Estimated by a model fitted to DFT

rutile GeO2, vacancy-mediated W diffusion on the Ge sublattice, q=-2 by ML-predicted HSE06 -> migration barrier 3.53 eV
zinc-blende CdTe, Ca_i diffusion, q=+2 by ML-predicted HSE06 -> migration barrier 0.98 eV
rutile SnO2, vacancy-mediated Si diffusion on the O sublattice, q=0 by ML-predicted r²SCAN -> migration barrier 2.66 eV
hexagonal La2O3, vacancy-mediated Ga diffusion on the O sublattice, q=+1 by surrogate r²SCAN -> migration barrier 2.43 eV